Estimated by a model fitted to DFT

{"compound": "Sr(111) coating on IrO2(100)", "method": "surrogate r2SCAN+rVV10", "remark": "this method has passed no lab check, and failed one on pairs that react", "ideal work of separation [J m-2]": 3.93}
{"compound": "In(001) [I4/mmm]/LaAlO3(01-12) [R-3c] junction", "method": "surrogate r2SCAN+rVV10", "remark": "this method failed a lab check: work of separation", "ideal work of separation [J m-2]": 1.2}
{"compound": "VTc(110) [Pm-3m]/HfS2(0001) [P-3m1] junction", "method": "surrogate r2SCAN+rVV10", "remark": "this method failed a lab check: work of separation", "ideal work of separation [J m-2]": 1.77}
{"compound": "Ti(0001) [P63/mmc]/CsPbCl3(110) [Pm-3m] junction", "method": "surrogate r2SCAN+rVV10", "remark": "this method failed a lab check: work of separation", "ideal work of separation [J m-2]": 1.76}
{"compound": "Im-3m Mo(111) on R-3m RbSmO2(10-14)", "method": "surrogate r2SCAN+rVV10", "remark": "this method failed a lab check: work of separation", "ideal work of separation [J m-2]": 1.48}
{"compound": "Cr(110) coating on diamond-structured C(111)", "method": "surrogate r2SCAN+rVV10", "remark": "this method failed its lab check", "ideal work of separation [J m-2]": 2.8}
{"compound": "Rh(110) [Fm-3m]/TiSi(110) [Pnma] junction", "method": "surrogate r2SCAN+rVV10", "ideal work of separation [J m-2]": 5.08}
{"compound": "La(001) coating on LiGaO2(100)", "method": "surrogate r2SCAN+rVV10", "remark": "this method failed a lab check: a work of adhesion's change between two substrates", "ideal work of separation [J m-2]": 2.48}
{"compound": "Ti3Al(10-10) [P63/mmc]/TiO2(101) [P42/mnm] junction", "method": "surrogate r2SCAN+rVV10", "remark": "this method failed a lab check: work of separation", "ideal work of separation [J m-2]": 3.45}
{"compound": "LaH2(111) [Fm-3m]/WC(10-10) [P-6m2] junction", "method": "surrogate r2SCAN+rVV10", "ideal work of separation [J m-2]": 3.25}
{"compound": "Hf3Te2(001) [I4/mmm]/Sm(0001) [P63/mmc] junction", "method": "surrogate r2SCAN+rVV10", "ideal work of separation [J m-2]": 1.42}
{"compound": "SrPd5(10-10) [P6/mmm]/Ti3AlC(110) [Pm-3m] junction", "method": "surrogate r2SCAN+rVV10", "ideal work of separation [J m-2]": 5.45}